{"compound": "GaN/Zn0.875Mg0.125O heterojunction, (0001) orientation, at the in-plane lattice constant of In0.3125Al0.6875N", "method": "ML-HSE06 with spin–orbit coupling", "remark": "this method failed a lab check", "E_c(second layer) - E_c(first layer) [eV]": -0.13}
{"compound": "InAs0.8125Sb0.1875/AlAs0.0625Sb0.9375 on ZnTe(001)", "method": "ML-HSE06 with spin–orbit coupling", "remark": "this method failed a lab check", "E_c(second layer) - E_c(first layer) [eV]": 1.34}
{"compound": "GaAs/In0.375Al0.625As on In0.25Al0.75As(001)", "method": "ML-HSE06 with spin–orbit coupling", "remark": "this method failed a lab check", "E_c(second layer) - E_c(first layer) [eV]": 0.40}
{"compound": "In0.4375Ga0.5625As0.625P0.375/Ga0.125In0.875P heterojunction, (110) orientation, at the in-plane lattice constant of InP", "method": "ML-HSE06 with spin–orbit coupling", "remark": "this method failed a lab check", "E_c(second layer) - E_c(first layer) [eV]": 0.18}